Properties predicted by machine learning for materials that may not exist

Within ML-DFT-r2SCAN, Li3PtO6 (P2/m) is found to have a lowest plasma frequency of 0.64 eV.
LaScIr2 (R-3m) was studied in ML-DFT-r2SCAN, where its mean interband ε2 from 800 to 2500 nm equals 39.5.